- YbNiGa [Pnma]: ML-r2SCAN elastic stiffness constant C33 119 GPa